At the ML-r²SCAN+D3 level, S28Sb45Se19Te8 glass (remark: a learned potential made the glass) shows a formation energy of -0.15 eV/atom.
According to ML-r2SCAN, Si0.71Ti0.2Y0.09OxNy glass (N/(N+O) = 0.06) (remark: a learned potential made the glass) has a formation energy of -2.89 eV/atom.
According to ML-r²SCAN+D3, Ga3Ge16Te81 glass (remark: a learned potential made the glass) has a formation energy of 0.06 eV/atom.
According to ML-r2SCAN, Si0.67Sc0.21Mg0.12O1.775 glass (remark: a learned potential made the glass) has a formation energy of -3.06 eV/atom.
According to ML-r²SCAN+D3, amorphous Ge17Sb21Ga14Se48 (remark: a learned potential made the glass) has a formation energy of -0.24 eV/atom.
At the ML-r2SCAN level, Si0.47Mg0.42Ta0.11OxNy glass (N/(N+O) = 0.35) (remark: a learned potential made the glass) shows a formation energy of -2.23 eV/atom.
According to ML-r²SCAN+D3, Ge35Se65 glass (remark: a learned potential made the glass) has a formation energy of -0.18 eV/atom.
At the ML-r²SCAN+D3 level, As33S18Si6Te43 glass (remark: a learned potential made the glass) shows a formation energy of 0.00 eV/atom.
According to ML-r2SCAN, Al0.41La0.36Mg0.23O1.385 glass (remark: a learned potential made the glass) has a formation energy of -3.27 eV/atom.
At the ML-r²SCAN+D3 level, Sb14Se86 glass (remark: a learned potential made the glass) shows a formation energy of 0.03 eV/atom.
According to ML-r2SCAN, Si0.72Mg0.15Y0.13O1.785 glass (remark: a learned potential made the glass) has a formation energy of -3.03 eV/atom.
According to ML-r2SCAN, Si0.86Sc0.14OxNy glass (N/(N+O) = 0.36) (remark: a learned potential made the glass) has a formation energy of -2.25 eV/atom.
At the ML-r²SCAN+D3 level, Cu21Ge26S42Si11 glass (remark: a learned potential made the glass) shows a formation energy of -0.36 eV/atom.
According to ML-r2SCAN, Si0.97Ta0.03OxNy glass (N/(N+O) = 0.31) (remark: a learned potential made the glass) has a formation energy of -2.22 eV/atom.
According to ML-r²SCAN+D3, Al21Sb9Se12Te58 glass (remark: a learned potential made the glass) has a formation energy of -0.24 eV/atom.
According to ML-r²SCAN+D3, amorphous Ge29Sb14Si11Se46 (remark: a learned potential made the glass) has a formation energy of -0.13 eV/atom.
At the ML-r²SCAN+D3 level, As14Ge21S65 glass (remark: a learned potential made the glass) shows a formation energy of -0.20 eV/atom.
According to ML-r²SCAN+D3, As17Se27Si13Te43 glass (remark: a learned potential made the glass) has a formation energy of -0.04 eV/atom.
At the ML-r2SCAN level, Si0.51Sc0.37Mg0.12O1.695 glass (remark: a learned potential made the glass) shows a formation energy of -3.19 eV/atom.
At the ML-r²SCAN+D3 level, amorphous Ge42Si12Te46 (remark: a learned potential made the glass) shows a formation energy of 0.08 eV/atom.
At the ML-r²SCAN+D3 level, Ga13Ge34Se17Te36 glass (remark: a learned potential made the glass) shows a formation energy of -0.11 eV/atom.
According to ML-r²SCAN+D3, As40Ga8Ge12Te40 glass (remark: a learned potential made the glass) has a formation energy of 0.03 eV/atom.
According to ML-r²SCAN+D3, amorphous Sb17Al8Te69Se6 (remark: a learned potential made the glass) has a formation energy of -0.05 eV/atom.
According to ML-r2SCAN, amorphous Si57Y37Ti6 oxide (remark: a learned potential made the glass) has a formation energy of -3.26 eV/atom.
At the ML-r²SCAN+D3 level, Ge30S52Si18 glass (remark: a learned potential made the glass) shows a formation energy of -0.33 eV/atom.
According to ML-r2SCAN, Si0.27Al0.26Ta0.24Y0.23O1.875 glass (remark: a learned potential made the glass) has a formation energy of -3.19 eV/atom.
According to ML-r²SCAN+D3, amorphous Si30Ge20Se27S23 (remark: a learned potential made the glass) has a formation energy of -0.26 eV/atom.
At the ML-r2SCAN level, Ta0.95Sc0.05O2.45 glass (remark: a learned potential made the glass) shows a formation energy of -2.82 eV/atom.
According to ML-r2SCAN, Y0.43Sc0.31Si0.26O1.63 glass (remark: a learned potential made the glass) has a formation energy of -3.47 eV/atom.
At the ML-r²SCAN+D3 level, amorphous Si35Ga14Se51 (remark: a learned potential made the glass) shows a formation energy of -0.32 eV/atom.
At the ML-r2SCAN level, Mg0.73Ge0.27OxNy glass (N/(N+O) = 0.14) (remark: a learned potential made the glass) shows a formation energy of -2.33 eV/atom.
According to ML-r2SCAN, Al0.68Ge0.32OxNy glass (N/(N+O) = 0.39) (remark: a learned potential made the glass) has a formation energy of -2.07 eV/atom.